Predictions of a model fitted to DFT for materials that may not exist (not simulated directly):

| compound | space group | functional | surface energy [J/m²] |
|---|---|---|---|
| Cl6 Zn1 Zr1(101̄2) surface | No. 163 | ML-r²SCAN+rVV10 | 0.19 |
| Ag2 Au2 Cu1 Mg2 Zn1(001) surface | No. 115 | ML-r²SCAN | 1.11 |